Calculated results with some random noise added

approximate HSE06 run on m-HfO2, Al_Hf-Ba_Hf (remark: the host may rearrange around Al_Hf–Ba_Hf(-1)) finished: transition level below conduction band (-1/-3) = 2.99 eV